Estimates from a network trained on simulations for known or invented materials (not simulated directly).

With ML-DFT-HSE06, we obtain for Ca3Ga14O24 (space group Cm) an ε_∞ of 3.38.
Calculations on F vacancy migration in MgF2 (space group P4_2/mnm) (ion charge: -1, path: the easiest) with ML-r2SCAN+U on a learned potential's paths yield a migration energy barrier of 0.58 eV.
Calculations on the GaSb/In0.5Ga0.5As0.375Sb0.625 heterojunction on a (110) GaSb substrate with ML-HSE06+SOC (remark: this method failed a lab check) yield a VBO (first layer − the second layer) of 0.14 eV.
With an ML model of the study of adsorption in HSE06 (starting from r2SCAN's structures), we obtain for the (0001) face of Rh3Li4 (space group R-3m) a HSE06 ΔE_ads(H) of -0.68 eV.
Calculations on P-3m1 Rb2PtC2(10-10) on P63mc ZnO(10-10) with ML-r2SCAN+rVV10 with HSE06 band edges yield a VBO (film − the substrate) of 2.58 eV.
Calculations on Ge12Bi3Te12As (space group P-1) with ML-r2SCAN+rVV10 yield a predicted bandgap energy of 0.28 eV.
Calculations on Mg6Al2Sb (space group P-3m1) with ML-DFT-r2SCAN yield an E_f of -0.06 eV/atom.
With ML-DFT-r2SCAN, we obtain for In2SbP (space group P-4m2) (temperature: 300) a lattice contribution to the thermal conductivity at 300 K (directional average, single isotope per element, r2SCAN + BTE) of 14.0 W m⁻¹ K⁻¹.
With ML-DFT-r2SCAN, we obtain for K2GaAlS4 (space group I-4) an average electron effective mass of 0.38 m₀.
With an ML model of a learned potential, we obtain for amorphous Ca0.41Al0.3Si0.29OxNy (N/(N+O) = 0.08) a density of 3.02 g/cm³.
Calculations on Al(111) on TiC(001) (rock salt structure) with ML-r2SCAN+rVV10 (remark: this method failed a lab check) yield an ideal work of separation of 2.14 J/m2.
With ML-DFT-r2SCAN, we obtain for a neutral O monovacancy (VO) in AlSbO4 (space group P3_121) (O-rich growth conditions) an E_f of 3.07 eV.
With ML-DFT-r2SCAN, we obtain for the scandium–silicon anti-site defect pair in Sc2SiTe (space group Cmcm) (charge: 0) an antisite pair formation energy (nearby sites) of 4.10 eV.
With ML-r2SCAN+rVV10, we obtain for C19H24N4O3 (space group P1) a modulus of rigidity of 5.4 GPa.
Calculations on CaBrClF8 (space group P6_3cm) (temperature: 300) with ML-r2SCAN+rVV10 yield a lattice contribution to the thermal conductivity at 300 K (directional average, single isotope per element, r2SCAN + BTE) of 0.92 W m⁻¹ K⁻¹.
With ML-r2SCAN+rVV10, we obtain for ζ-Fe2N-structured Mo2C(111) covered by TiAl(101) (remark: this method failed a lab check) an ideal work of separation of 3.76 J/m2.
Calculations on the polar orthorhombic ZrO2(100)/Y3Al5O12(110) interface with ML-r2SCAN+rVV10 (remark: this method failed a lab check) yield an ideal work of separation of 2.29 J/m2.
Calculations on TaBaRhSn (space group F-43m) with ML-DFT-r2SCAN yield an ε_s of 43.6.
Calculations on Fr6Cs6Ga2Ge3Bi3 (space group P21/m) with ML-r2SCAN+rVV10 yield a lattice contribution to the thermal conductivity at 300 K (directional average, single isotope per element, r2SCAN + BTE) of 0.240 W m⁻¹ K⁻¹.
Calculations on the (010) face of CaAsS (space group Pmn2_1) with ML-DFT-r2SCAN yield a vacuum work function of 3.92 eV.
Calculations on W(110) on Pd2Si(10−11) (Fe2P structure) with ML-r2SCAN+rVV10 (remark: this method failed a lab check) yield an ideal work of separation of 3.76 J/m2.
Calculations on amorphous As76Y24 oxynitride with 9% N with ML-DFT-HSE06 (remark: a learned potential made the glass) yield a predicted electronic gap counting tail states of 4.08 eV.
With ML-DFT-r2SCAN, we obtain for Os3V on amorphous ZrO2 (remark: a learned potential made the glass; this method failed a lab check) an effective gate work function φ_m,eff of 4.37 eV.
Calculations on Sr-terminated orthorhombic perovskite-structured SrSnO3(010) covered by Ta(110) with ML-r2SCAN+rVV10 (remark: this method failed a lab check) yield an ideal work of separation of 1.47 J/m2.
Calculations on a TiGa3/Si(111) stack, with interfacial F with ML-r2SCAN with HSE06 band edges (remark: this method failed a lab check) yield an n-type Schottky barrier height of 0.42 eV.
Calculations on a dilute Al impurity in Sn (space group R-3m) with ML-r2SCAN+rVV10 yield a dissolution energy from the elemental solute of 0.57 eV.
Calculations on a Mo-on-vanadium substitution (Mo_V) in Ca2V2O7 (space group C2/m) with ML-DFT-HSE06 (remark: further charges may be stable) yield a (0/1-) thermodynamic transition level above the valence band edge of 4.38 eV.
With ML-r2SCAN+rVV10, we obtain for Ca2Bi4Sb (space group I4/mmm) a modulus of rigidity of 12.9 GPa.
With ML-r2SCAN+rVV10, we obtain for Ag2ScSn3Te6 (space group C2/m) a predicted bandgap energy of 0.00 eV.
With ML-r2SCAN+rVV10, we obtain for the monolayer HfSe2/VTe2 interface a work of adhesion W_adh for rigid separation of 0.27 J/m2.
Calculations on the (100) face of Y2N3 (space group I-43d) with ML-DFT-r2SCAN yield a vacuum work function of 2.62 eV.
Calculations on the AlAs(110)/LaOF(001) interface with ML-r2SCAN+rVV10 (remark: this method failed a lab check) yield an ideal work of separation of 1.57 J/m2.